Output of a DFT surrogate for possibly hypothetical materials (not calculations).

Zr3HfSb (110) surface (Pmn21, #31)
functional: ML-r²SCAN
adsorption energy of F by r2SCAN: -2.98 eV

Rh5CoTa2 (121) surface (Pbam, #55)
functional: an ML model of the study of adsorption in HSE06 (starting from r2SCAN's structures)
adsorption energy of S by HSE06: -2.63 eV